Approximate values from a learned model for possibly hypothetical materials:

At the ML-r2SCAN+rVV10 with HSE06 band edges level, CoAl(110) bonded to LaAlO3(11−20) shows a Schottky barrier Φ_n of 1.56 eV.

At the ML-r²SCAN level, trigonal scandium niobium carbide ScNb3C4(01-13) in P-3m1 shows a specific surface energy of 2.32 J/m2.

According to an ML model of a learned potential, amorphous Si66Be34 oxide has a mass density of 2.36 g/cm3.

At the ML-r2SCAN+rVV10 level, monoclinic C16H14CaS8 in C2/c shows a hole mass of 7.1 m₀.

At the ML model of a dielectric-dependent hybrid + spin-orbit coupling level, LaAl0.5Sc0.5O3/CaZrO3 on LaScO3(001) (remark: this method failed a lab check) shows a hole barrier from LaAl0.5Sc0.5O3 into CaZrO3 of 0.50 eV.

At the ML-r2SCAN with hybrid band edges level, a-Si0.7Al0.3N1.23/4H-SiC (remark: a learned potential made the glass; this method failed a lab check) shows an electron injection barrier of 1.11 eV.

According to ML-r2SCAN with hybrid band edges, amorphous La2S3 on GaP (remark: a learned potential made the glass; this method failed a lab check) has an electron injection barrier of 0.79 eV.

At the ML-r2SCAN with HSE06 band edges level, Cu on Gd's site in Sr9Cu2Gd4O14 in C2/m (remark: further charges may be stable) shows an ε(0/−) − E_v of 0.98 eV.